# Surrogate-model predictions for real and hypothetical materials (not first-principles results)

Crystal; Space group; Theory; Mean vibrational frequency [cm-1]
PdFeO2; R-3m; ML-r²SCAN; 330
Re(PO4)F; P-1; ML-r2SCAN+U; 473
C2H2O4Ca; P212121; ML-r2SCAN+rVV10; 806
Na2O; Fm-3m; ML-r²SCAN; 242
HfNi2O6; P42/mnm; ML-r²SCAN; 394
Ba2SnS3F2; Pnma; ML-r²SCAN; 179
K2AgTaS4; Fddd; ML-r2SCAN+rVV10; 170
Mg5Mn3O8; R-3m; ML-r2SCAN+U; 349
YZr2AsC2; P-6m2; ML-r²SCAN; 279
RbHoP4O12; C2/c; ML-r²SCAN; 507
CdMnCrS4; P-1; ML-r²SCAN; 212
Pr21Y3Nb5V35; Cmcm; ML-r²SCAN; 141
Tl8Mo3W3O24; P21; ML-r²SCAN; 314
Ru3Sn2; Pnma; ML-r²SCAN; 150
Mg2BeCdSi4As8; P-1; ML-r2SCAN+rVV10; 233
CsAg3O2; Ibam; ML-r²SCAN; 185
Ba2Ca3YTiO9; P-1; ML-r²SCAN; 272
Rb2BSbO4; Pmn21; ML-r²SCAN; 372
β-AgGaO2; -; ML-r²SCAN; 298
TaTi4Ni2IrO12; P2/m; ML-r2SCAN+U; 363
PoH2CP2O6; C2/m; ML-r2SCAN+U; 697
YZn5; P6/mmm; ML-r²SCAN; 139
AcOCl; F-43m; ML-r²SCAN; 202
CaMg5Si3; Cmcm; ML-r²SCAN; 213
Sr2SiO4; Pbam; ML-r²SCAN; 358
RaVO3I; Pnma; ML-r²SCAN; 296
InMoPdPt; P42/m; ML-r²SCAN; 133
ZnCuGe2O6; P21/c; ML-r²SCAN; 383
PbFCl-type BaHCl; -; ML-r²SCAN; 341
Li2ZnMnTe4; I-42m; ML-r2SCAN+rVV10; 155
RaZnOSe; P-3c1; ML-r²SCAN; 176
LuCrO4; P21/c; ML-r2SCAN+U; 372